Machine-learning estimates for possibly hypothetical materials:

1. monoclinic GaTaO4 in P2/c, H_{i}: ML-r2SCAN with HSE06 band edges (remark: further charges may be stable) transition level above valence band (+1/0) 4.65 eV
2. Ga6SnIO13F3 in Cm, Sn vacancy: ML-r2SCAN with HSE06 band edges (remark: further charges may be stable) transition level above valence band (+1/0) 0.99 eV
3. InAl3Sb4 in P-43m, Sb on Al's site: ML-HSE (remark: further charges may be stable) transition level above valence band (+1/0) 0.91 eV
4. orthorhombic Li2SiAs2 in Ibam, O_{As}: ML-r2SCAN with HSE06 band edges (remark: further charges may be stable) transition level above valence band (+1/0) 0.70 eV
5. tetragonal Mg3SiO5 in P4/nmm, V_{O}: ML-r2SCAN with HSE06 band edges (remark: further charges may be stable) transition level above valence band (+1/0) 4.29 eV
6. orthorhombic In4As3P in Pmm2, O_{P}: ML-HSE (remark: further charges may be stable) transition level above valence band (+1/0) 0.65 eV
7. tetragonal Sr2GaSbO6 in I4/m, H_{O}: ML-r2SCAN with HSE06 band edges (remark: further charges may be stable) transition level above valence band (+1/0) 3.09 eV
8. orthorhombic CdGaON in Pca2_1, H_{i}: ML-HSE (remark: further charges may be stable) transition level above valence band (+1/0) 1.65 eV
9. LaNbO4 in I41/a, As on O's site: ML-HSE (remark: further charges may be stable) transition level above valence band (+1/0) 3.19 eV
10. SbBiS4 in I41/a, N on S's site: ML-HSE (remark: further charges may be stable) transition level above valence band (+1/0) 0.54 eV
11. chalcopyrite GaAlP2, Si_{Ga}: ML-HSE (remark: further charges may be stable) transition level above valence band (+1/0) 2.25 eV
12. trigonal LaGaTeO6 in P-31c, V_{Ga}: ML-DD-RSH-CAM (remark: further charges may be stable) transition level above valence band (+1/0) 2.75 eV
13. LuNbO4 in P2/c, Fe on Nb's site: ML-r2SCAN with HSE06 band edges (remark: further charges may be stable) transition level above valence band (+1/0) 1.03 eV
14. rhombohedral CaGeO3 in R-3, Ca_{i}: ML-r2SCAN with HSE06 band edges (remark: further charges may be stable) transition level above valence band (+1/0) 4.86 eV
15. trigonal CaMoO4 in P-3m1, V_{Ca}: ML-HSE (remark: further charges may be stable) transition level above valence band (+1/0) 1.11 eV
16. Ba3Ta2O2(PO4)4 in P-1, Br on O's site: ML-HSE (remark: further charges may be stable) transition level above valence band (+1/0) 4.02 eV